Approximate values from a learned model (not calculations)

According to ML-r2SCAN0, In2TaO5 (P-1) has a static k value of 22.3. According to ML-r2SCAN and PBEsol+U, CsTl3Se2 (C2/m) has a static k value of 19.5. According to ML-HSE06, SrHo6O4(PO4)4 (P-1) has a static k value of 12.3. According to ML-r2SCAN, ZnH4C4O4 (C2) has a static k value of 3.84. At the ML-r2SCAN+U and HSE06 level, Mn4Si4SeO16 (Imma) shows a static k value of 9.7. At the ML-r2SCAN and HSE06 level, SnGeS2 (C2/c) shows a static k value of 29.1. At the ML-r2SCAN level, CoVO4 (C2/m) shows a static k value of 15.5. According to ML-r2SCAN, YRb(O2)2 (C2/m) has a static k value of 9.0.